Estimated by a model fitted to DFT

Q: What does ML-predicted HSE give for Al-site Mn next to the Fe interstitial in AlN?
A: The binding energy (positive if they attract) (Fermi level at mid-gap) is 1.28 eV.

Q: What does estimated HSE give for Hf-site Lu next to Hf-site Mg in monoclinic HfO2 in P21/c?
A: The binding energy (positive if they attract) (between neutral defects) is 0.86 eV.

Task: estimate the estimated HSE result for interstitial Cu next to interstitial vanadium (V, which isn't a vacancy) in diamond cubic Si in Fd-3m (remark: shallow levels aren't counted).
Answer: transition level above valence band (+2/+1) 0.48 eV

Task: estimate the surrogate HSE result for As on Se's site next to interstitial H in 2H-WSe2 in P63/mmc.
Answer: binding energy (positive if they attract) (As_Se(-1) + H_i(+1) → As_Se–H_i(0)) 1.16 eV

Q: What does ML-HSE give for O-site P next to Ga-site Sn in monoclinic Ga2O3?
A: The binding energy (positive if they attract) (P_O(+3) + Sn_Ga(+1) → P_O–Sn_Ga(+4)) is -1.26 eV.

Task: estimate the surrogate HSE result for In-site Li next to O-site Se in bixbyite In2O3 (remark: shallow levels aren't counted).
Answer: transition level above valence band (+4/+2) 1.14 eV

Task: estimate the ML-HSE result for Cu on Al's site next to W on Al's site in α-Al2O3 in R-3c.
Answer: binding energy (positive if they attract) (between neutral defects) 5.35 eV

Task: estimate the ML-estimated HSE result for Zr-site Cd next to Hf-site Mg in monoclinic ordered Hf0.5Zr0.5O2 in Pc (chemically ordered alloy).
Answer: binding energy (positive if they attract) (between neutral defects) 1.22 eV

Q: What does ML-HSE give for Ar diffusing interstitially in CdTe (charge state 0)?
A: The migration barrier is 0.75 eV.

Q: What does ML-HSE give for K on Si's site next to O on N's site in beta-Si3N4 in P63/m?
A: The binding energy (positive if they attract) (Fermi level at mid-gap) is 3.88 eV.

Q: What does ML-HSE give for O-site F next to the Na interstitial in alpha-quartz SiO2 in P3221?
A: The binding energy (positive if they attract) (F_O(-1) + Na_i(-1) → F_O–Na_i(-2)) is 0.1 eV.

Q: What does ML-estimated HSE give for a missing Si atom next to the Co interstitial in 4H-SiC (remark: shallow levels aren't counted)?
A: The transition level above valence band (+1/0) is 0.9 eV.

Task: estimate the ML-HSE result for Zr on Y's site next to interstitial Ni in cubic Y2O3 in Ia-3 (remark: shallow levels aren't counted).
Answer: transition level above valence band (+2/+1) 2.79 eV

Task: estimate the estimated HSE result for a Cr substitutional next to a Sb substitutional in Ge.
Answer: binding energy (positive if they attract) (Cr_Ge(0) + Sb_Ge(+1) → Cr_Ge–Sb_Ge(+1)) 0.2 eV

Q: What does ML-HSE give for Ge-site Ca next to the Mn interstitial in alpha-quartz GeO2?
A: The binding energy (positive if they attract) (Ca_Ge(-1) + Mn_i(+2) → Ca_Ge–Mn_i(+1)) is 3.04 eV.

Task: estimate the surrogate HSE result for a Ba substitutional next to the N interstitial in cubic C in Fd-3m.
Answer: binding energy (positive if they attract) (Ba_C(-2) + N_i(0) → Ba_C–N_i(-2)) 1.67 eV

Q: What does ML-HSE give for Cu migration by the vacancy mechanism in CaF2 in Fm-3m (fluorite-type, on Ca's site, paired with a vacancy of Ca, charge -2)?
A: The migration barrier is 1.81 eV.

Task: estimate the estimated HSE result for Ga-site Cd next to Ga-site La in GaN (remark: shallow levels aren't counted).
Answer: transition level above valence band (+1/0) 0.1 eV